Estimates, from a fitted model

For each compound: ML-estimated static permittivity; ML-estimated volume per atom [Å³]
La0.02Nd1.98O3 is 22.3 15.9
Rb3FeMoO6 is 9.4 18.4
Hf0.9Y0.1O1.943 is 23.7 11.6
Nb2Cu6Si3O17 is 9.5 12.0
Ba2NBr is 24.6 29
LaMn0.3Ga0.7O3 is 23.3 12.2
Ba2.07Sr0.93P2O8 is 13.4 14.2
Zn0.88Fe0.12O is 9.3 11.9
K3InP2O8 is 8.4 14.1
Ca0.98Sr0.02Co0.92Al0.16Si1.92O6 is 8.4 11.1
Mg0.8Be0.2O is 9.8 8.9
Ba2TaLaO6 is 39.7 16.1
BaO9SnZr3 is 22.0 13.7
YNbGeO6 is 18.0 11.8
SnTeWO6 is 23.8 14.1
I4/mmm K0.15Rb0.85O1.87 is 6.2 21
Ba2TaCrO6 is 20.1 13.3
Ba2TiMoO6 is 31.6 13.0
SmTiNbO6 is 33.5 12.5
Sr2FeNb0.92Ta0.08O6 is 42.8 12.5
BaFe2PdO5 is 16.1 13.4
Ba2Sr2P2O is 31.7 28
KEu0.7Ho0.3P4O12 is 6.6 13.5
Gd2MnCdO6 is 20.0 12.2